tetragonal Li₅CsO₂Se (No. 123) by ML-DFT-r2SCAN -> conduction-band effective mass 0.47 m_e
orthorhombic NiFe₂SnO₆ (No. 58) by ML-r2SCAN+U -> conduction-band effective mass 7.4 m_e
rhombohedral AgRhSeS (No. 160) by ML-DFT-r2SCAN -> conduction-band effective mass 0.29 m_e
monoclinic Li₃Sc(BO₃)₂ (No. 14) by ML-DFT-r2SCAN -> conduction-band effective mass 3.6 m_e